Estimated by a model fitted to DFT

Within ML-estimated r²SCAN+rVV10, a strontium(10-10)/Nb5Se4(110) junction is found to have an ideal work of separation of 1.48 J m⁻².
Within ML-estimated r²SCAN+rVV10, a tantalum(111)/BeO2H2(011) junction (remark: this method failed a lab check: work of separation) is found to have an ideal work of separation of 1.3 J m⁻².
titanium(0001) deposited on zirconium nitride (001) was studied in ML-estimated r²SCAN+rVV10 (remark: this method has passed no lab check, and failed one on pairs that react), where its ideal work of separation equals 3.43 J m⁻².
Within ML-estimated r²SCAN+rVV10, Im-3m Fe(100) on Cmcm NbB(010) is found to have an ideal work of separation of 4.2 J m⁻².